All results below come from a machine-learned surrogate that estimates what the named method would give; none is a calculation or measurement. Some random noise has been added.

The surrogate r2SCAN result for the interfacial work of separation (both surfaces relaxed, impurity retained by the one that binds it more strongly) of an overlayer of Tl(0001) on FeSi-type CoSi(001) with 1.0e15 nitrogen atoms per square centimetre at the buried interface (remark: not checked against measurements) is 0.7 J/m².
The surrogate r2SCAN+rVV10 functional places the relaxed interfacial work of separation for the Tl(0001)/Ga2O3(100) (β-gallia type) boundary decorated with 12.1 atoms of oxygen per square nanometre (remark: this method failed a lab check: a work of adhesion's change between two substrates) at 0.3 J/m².
Note that the surrogate r2SCAN+rVV10 relaxed separation work (lower of the values for leaving the impurity on the film or on the substrate) for the CuAu(101)/calcium hexaboride-type YB6(111) junction incorporating a sheet density of 7.8e14 titanium atoms per cm² (remark: this method has passed no lab check, and failed one on pairs that react) is about 3.8 J/m².
Going by surrogate r2SCAN, the film-substrate work of separation (including relaxation, with the impurity remaining on the surface where it is more stable) for Au(111) on rhombohedral oxyfluoride-type YOF(0001) with boron at an areal density of 4.0 nm^-2 where the two meet (remark: not checked against measurements) should be 0.20 J/m².
Surrogate r2SCAN+rVV10 predicts the relaxed adhesion energy (work per area to split the interface, minimized over which surface keeps the impurity) for the Tl(0001)/rock salt-type KBr(001) boundary decorated with 7.0e14 atoms/cm² of carbon (remark: this method failed a lab check: a work of adhesion's change between two substrates) to be 0.33 J/m².
Modelling Be(0001) bonded to B-ended aluminium diboride-type TaB2(0001) with 1.7e14 hydrogen atoms per square centimetre in between (remark: this method has passed no lab check, and failed one on pairs that react) with surrogate r2SCAN+rVV10, one finds that the relaxed work of separation is 2.4 J/m².
The value we adopt for the surrogate r2SCAN impurity-modified work of separation of the Ta(110)/HfO2(001) (baddeleyite type) stack with chlorine at a dose of 1.4e15 cm^-2 between the layers (remark: not checked against measurements) is about 0.5 J/m².
The surrogate r2SCAN functional places the relaxed separation work (lower of the values for leaving the impurity on the film or on the substrate) for the Ag(111)/Ca-ended orthorhombic perovskite-type CaSnO3(010) interface with 0.85 ML of silicon (remark: not checked against measurements) at 1.22 J/m².
Applied to orthorhombic perovskite-type LaScO3(001) coated with Ag(111), with 10.7 hydrogen atoms per square nanometre at the boundary (remark: this method failed a lab check: a work of adhesion's change between two substrates), surrogate r2SCAN+rVV10 gives the relaxed film-substrate work of separation as 0.5 J/m².
Note on Ir(111) on ZrO2(-111) (baddeleyite type) with 1/4 ML of sulfur where the two meet (remark: this method failed a lab check: a work of adhesion's change between two substrates): work of separation (relaxed separated slabs minus the joined interface, per unit area, with the impurity on its preferred side) with surrogate r2SCAN+rVV10 is 0.5 J/m².
[surrogate r2SCAN+rVV10] The relaxed work of separation (impurity left on the energetically preferred surface) for a layer of Bi(0001) on a substrate of TiSi2(010) (C49 type) with magnesium at a coverage of 3/4 ML sandwiched between them (remark: this method has passed no lab check, and failed one on pairs that react) is 1.37 J/m².
According to surrogate r2SCAN+rVV10, the relaxed work of separation (impurity left on the energetically preferred surface) for Ru(0001) bonded to CrB-type TaB(111) with 11.5 chromium atoms per square nanometre in between (remark: this method has passed no lab check, and failed one on pairs that react) equals about 5.6 J/m².
Evaluating the impurity-modified work of separation for the Au(001)/rock salt-type NaCl(001) interface with carbon impurities at 9.0e14 cm⁻² (remark: not checked against measurements) with surrogate r2SCAN gives 0.0 J/m².
For the Cr(110)/X2 oxyorthosilicate-type Y2SiO5(001) interface after the addition of 0.58 ML of fluorine (remark: not checked against measurements), we find the surrogate r2SCAN impurity-modified work of separation to be about 0.97 J/m².
[surrogate r2SCAN] The separation energy per unit area (after relaxation, impurity kept on the side that minimizes the energy) for Ni(111)/rock salt-type VN(110) with 6.8 atoms/nm² of fluorine between film and substrate (remark: not checked against measurements) is 0.28 J/m².
Evaluating the interfacial work of separation for the NiAl(110)/Co2Si-type Ni2Si(210) interface after the addition of 2.4 atoms/nm² of chlorine (remark: this method has passed no lab check, and failed one on pairs that react) with surrogate r2SCAN+rVV10 gives 1.3 J/m².
Result for Ni(111)/N-ended TaN(11-21) (ε-TaN type) with 4.8 atoms/nm² of oxygen between film and substrate (remark: not checked against measurements), surrogate r2SCAN level, relaxed work of separation (cost per unit area of detaching the film, with the impurity on the more favourable face): 1.3 J/m².
